Approximate values: calculated results with some random noise added.

For the binding energy (EF at the VBM, > 0 is attractive) of a vacant O site complexed with a vacant O site (Va_O–Va_O) in cuprite Cu2O, approximate DFT-HSE06 yields about -0.3 eV.
The approximate PBE0 number for the binding energy (F_O^+ + N_O^4+ ⇌ (F_O-N_O)^5+, > 0 is attractive) of F on the O site complexed with N on the O site (F_O–N_O) in monoclinic HfO2 is -0.75 eV.
We report the approximate DFT-r2SCAN binding energy (Al_Zn^+ + Na_Zn^- ⇌ (Al_Zn-Na_Zn)^0, > 0 is attractive) for Al on the Zn site complexed with Na on the Zn site (Al_Zn–Na_Zn) in zinc blende ZnS (F-43m, No. 216) as 0.04 eV.
With exchange and correlation described by approximate PBE0, the binding energy (La_Hf^- + W_Hf^2+ ⇌ (La_Hf-W_Hf)^+, > 0 is attractive) for La on the Hf site complexed with W on the Hf site (La_Hf–W_Hf) in monoclinic HfO2 is about 0.77 eV.
Q: What is the approximate DFT-r2SCAN binding energy (La_Al^0 + Cu_i^- ⇌ (La_Al-Cu_i)^-, > 0 is attractive) for La on the Al site complexed with a Cu interstitial (La_Al–Cu_i) in alpha-Al2O3 (remark: the host may rearrange around La_Al–Cu_i(-1); the host may rearrange around Cu_i(-1))? A: 0.62 eV.
[approximate DFT-r2SCAN] The binding energy (Zr_Sc^- + Zr_Sc^- ⇌ (Zr_Sc-Zr_Sc)^2-, > 0 is attractive) for Zr on the Sc site complexed with Zr on the Sc site (Zr_Sc–Zr_Sc) in bixbyite Sc2O3 is about -0.3 eV.
In the case of a vacancy of Ga next to interstitial H in wurtzite GaN (P63mc), the binding energy (Va_Ga^2- + H_i^+ ⇌ (Va_Ga-H_i)^-, > 0 is attractive) from approximate DFT-r2SCAN is 4.22 eV.
For Ge on the Ga site complexed with Ge on the Ga site (Ge_Ga–Ge_Ga) in GaN, the binding energy (EF at the VBM, > 0 is attractive) at the approximate DFT-HSE06 level of theory is -0.5 eV.
For S on the P site complexed with Si on the In site (S_P–Si_In) in InP, we find the approximate DFT-HSE06 binding energy (EF at midgap, > 0 is attractive) to be about -0.26 eV.
For a system consisting of Be on the Ga site complexed with Zn on the Ga site (Be_Ga–Zn_Ga) in β-Ga2O3 (remark: the host may rearrange around Be_Ga–Zn_Ga(+1)), the approximate DFT-HSE06 binding energy (Be_Ga^0 + Zn_Ga^+ ⇌ (Be_Ga-Zn_Ga)^+, > 0 is attractive) is about 0.6 eV.
The approximate DFT-HSE06 result for the binding energy (EF at the CBM, > 0 is attractive) of Ga on the Si site complexed with Mg on the Si site (Ga_Si–Mg_Si) in alpha-quartz SiO2 (P3221, No. 154) (remark: Ga_Si–Mg_Si(-3) may not be converged) is -2.27 eV.
The approximate DFT-r2SCAN result for the binding energy (F_O^+ + Zn_Ga^0 ⇌ (F_O-Zn_Ga)^+, > 0 is attractive) of F on the O site complexed with Zn on the Ga site (F_O–Zn_Ga) in beta-Ga2O3 is about 0.6 eV.
The approximate DFT-HSE06 data give the binding energy (C_S^- + Va_S^0 ⇌ (C_S-Va_S)^-, > 0 is attractive) for C on the S site complexed with a vacant S site (C_S–Va_S) in 2H-MoS2 (P63/mmc, No. 194) as about 1.18 eV.
The approximate DFT-HSE06 functional places the binding energy (Ag_Zn^0 + Al_Zn^+ ⇌ (Ag_Zn-Al_Zn)^+, > 0 is attractive) for Ag on the Zn site complexed with Al on the Zn site (Ag_Zn–Al_Zn) in ZnO at 0.42 eV.
Within the approximate DFT-HSE06 approximation, the binding energy (EF at midgap, > 0 is attractive) for a substitutional Al atom complexed with a substitutional B atom (Al_C–B_C) in cubic diamond (C) takes the value about -1.93 eV.
For Sr on the La site complexed with a vacant La site (Sr_La–Va_La) in rhombohedral perovskite LaAlO3 (remark: Sr_La–v_La(-2) has rearranged away from the named sites; the host may rearrange around Sr_La–v_La(-2)), approximate PBE0 gives the binding energy (Sr_La^- + Va_La^- ⇌ (Sr_La-Va_La)^2-, > 0 is attractive) as about 0.04 eV.
With exchange and correlation described by approximate DFT-HSE06, the binding energy (EF at midgap, > 0 is attractive) for Ca on the Zr site complexed with Sc on the Zr site (Ca_Zr–Sc_Zr) in baddeleyite (ZrO2) is -0.32 eV.
